Estimates from a network trained on simulations for known or invented materials:

Crystal & Space group & Method & Result \\
\hline
orthorhombic Ti2NbMo & Immm & ML-DFT (r2SCAN) & plasma frequency 5.01 eV \\
monoclinic Fe2ScGa2 & P21/m & ML-DFT (r2SCAN) & plasma frequency 2.75 eV \\
cubic Ti3In & Pm-3n & ML-r2SCAN, from the Fermi surface & ⟨ħω_p⟩ 2.28 eV \\
trigonal CdIrBr6 & P-31m & ML-r2SCAN+U+rVV10 & plasma frequency 1.10 eV \\
orthorhombic Ac4LaNb2Te6 & Fmmm & ML-r2SCAN+rVV10 & plasma frequency 2.04 eV \\
Ca2Rh3IrAs4 & P-4m2 & ML-DFT (r2SCAN) & plasma frequency 3.71 eV \\
tetragonal Y5Ru4Rh & P4/mmm & ML-DFT (r2SCAN) & plasma frequency 5.90 eV \\
tetragonal Ni5Ir4Y4 & I4/m & ML-DFT (r2SCAN) & plasma frequency 2.43 eV \\
orthorhombic Sr3Ag4Zn4 & Immm & ML-DFT (r2SCAN) & plasma frequency 4.59 eV \\
orthorhombic Ta3Mn4Si4 & Pmmn & ML-DFT (r2SCAN) & plasma frequency 1.66 eV \\
orthorhombic La2GaIr & Amm2 & ML-DFT (r2SCAN) & plasma frequency 3.27 eV \\
orthorhombic Ag3HgCl8 & C222 & ML-r2SCAN+U+rVV10 & plasma frequency 1.24 eV \\
trigonal Sc2PtSO3 & P3m1 & ML-r2SCAN+rVV10 & plasma frequency 3.52 eV \\
tetragonal Mg4Mn4Ga3Pd19 & P4/mmm & ML-DFT (r2SCAN) & plasma frequency 3.80 eV \\
orthorhombic Ca2Pd3As4 & Ibam & ML-DFT (r2SCAN) & plasma frequency 3.25 eV \\
cubic TaNbCrZn & F-43m & ML-DFT (r2SCAN) & plasma frequency 2.21 eV \\
tetragonal NdCr2Ge2 & I4/mmm & ML-DFT (r2SCAN) & plasma frequency 2.85 eV \\
hexagonal RbCo3Ni3Ge2Pt6 & P63/m & ML-DFT (r2SCAN) & plasma frequency 2.91 eV \\
rhombohedral Sr2NiPt & R3m & ML-r2SCAN+rVV10 & plasma frequency 2.63 eV \\
Pd5CuNi2 & I4/mmm & ML-DFT (r2SCAN) & plasma frequency 5.42 eV \\
Ta3Al4 & C2/m & ML-DFT (r2SCAN) & plasma frequency 3.75 eV \\
BaMnN3 & P21/m & ML-DFT (r2SCAN) & plasma frequency 1.44 eV \\
rhombohedral BaGa2Ni & R-3m & ML-DFT (r2SCAN) & plasma frequency 4.15 eV \\
tetragonal Ti3CrC & P4/mmm & ML-DFT (r2SCAN) & plasma frequency 2.81 eV \\